# A fitted model's guesses for possibly hypothetical materials (not calculations)

With ML-r2SCAN+U, we obtain for Co1 Na1 O2 [R-3m, rhombohedral] an optical dielectric constant of 4.96.

With ML-r2SCAN and r2SCAN+rVV10, we obtain for Ge1 S5 Sn4 [I-4, tetragonal] an optical dielectric constant of 11.2.

With ML-HSE, we obtain for S1 Si1 Te1 [P2<sub>1</sub>/c, monoclinic] an optical dielectric constant of 5.46.

Calculations on Ba2 O6 Sb1 Sm1 [P6<sub>3</sub>/m, hexagonal] with ML-r2SCANh yield an optical dielectric constant of 3.72.

Calculations on Li5TaO5 [C2/c] with ML-HSE yield an optical dielectric constant of 3.08.

With ML-r2SCAN and HSE06, we obtain for Cr1 Cs1 P2 S7 [C2, monoclinic] an optical dielectric constant of 4.42.

Calculations on O1 Sr1 Te2 Zn2 [R3m, rhombohedral] with ML-r2SCANh yield an optical dielectric constant of 5.98.

With ML-HSE06, on the structure from r2SCAN+U, we obtain for B2 Ca1 Mn1 O5 [P2<sub>1</sub>/c, monoclinic] an ε<sub>∞</sub> (HSE06) of 2.97.

Calculations on Ba1 F10 Se2 [P4mm, tetragonal] with ML-r2SCAN and r2SCAN+rVV10 yield an optical dielectric constant of 2.37.

With ML-HSE06, on the structure from r2SCAN+rVV10, we obtain for CoTeCl [C2/m] an ε<sub>∞</sub> (HSE06) of 8.5.

With ML-r²SCAN, we obtain for Cs1 Ga1 O2 [R32, rhombohedral] a r2SCAN-calculated ε<sub>inf</sub> of 3.16.

Calculations on K3SbO4 [P-43m] with ML-r2SCAN and r2SCAN+rVV10 yield an optical dielectric constant of 2.52.

With ML-r²SCAN, we obtain for Au2 K1 Rb3 Sb2 [P-1, triclinic] an optical dielectric constant of 6.58.

With ML-r²SCAN, we obtain for Nd1 O12 Y7 [I2<sub>1</sub>2<sub>1</sub>2<sub>1</sub>, orthorhombic] an optical dielectric constant of 3.77.

With ML-HSE, we obtain for Au2 In1 O4 Sc1 [R-3m, rhombohedral] an optical dielectric constant of 5.46.

Calculations on Cd8 S1 Se7 [Amm2, orthorhombic] with ML-r²SCAN yield a r2SCAN-calculated ε<sub>inf</sub> of 6.37.